| Crystal | Space group | Functional | Result |
|---|---|---|---|
| LiPSe2 | Cc | ML-r2SCAN | effective mass of the electron polaron 0.5 m₀ |
| cubic Ca(111)/cubic PtSn2(111) | - | ML-r2SCAN+rVV10 | ΔΦ (Ca relative to PtSn2) -1.1 eV |